Estimates, from a fitted model

# ML-estimated bulk modulus [GPa]; ML-estimated shear modulus [GPa]
Cs<sub>0.97</sub>Tl<sub>0.03</sub>S<sub>2</sub>, 12.5, 5.9
Sr4B2N4O, 74, 27.9
Ba<sub>3</sub>Mg<sub>6</sub>Nb<sub>2</sub>Sn<sub>6</sub>Ta<sub>2</sub>, 56, 37.5
Br<sub>3</sub>Rh, 23.5, 13.4
NbAl, 152, 82
BaSiP2, 55, 28.1
HoCr4Si8, 155, 126
Ba0.92Ni4Sb7.79Sn4.21 [Im-3], 81, 43.4
Ca<sub>3</sub>Cr<sub>2</sub>F<sub>16</sub>Hf, 65, 33.7
Al<sub>2</sub>NiO<sub>8</sub>Si<sub>2</sub>, 118, 67
Be<sub>2</sub>F<sub>22</sub>Ir<sub>3</sub>Sn<sub>3</sub>, 23.9, 16.2
CuNiO<sub>6</sub>Si<sub>2</sub>, 106, 55
AlSn<sub>4</sub>Te<sub>7</sub> [P-3m1], 30.2, 14.6
NbV<sub>2</sub>, 185, 40.4
LuRu4P12, 182, 101
Sr<sub>1.9</sub>Ca<sub>0.1</sub>N, 33.6, 11.6
MnTe2Cl6, 16.6, 8.1
Au<sub>0.59</sub>Pd<sub>0.41</sub>Te<sub>2</sub>, 49.7, 22.3
CeFeO<sub>3</sub>, 166, 74
Ga<sub>2</sub>NW<sub>3</sub>, 253, 111
Zr2Hf3Ba2N3, 102, 55
Ni10(NO4)6(OH)2, 71, 36.7
Ir0.26Co0.74O2, 193, 81
ClOSi, 12.5, 9.7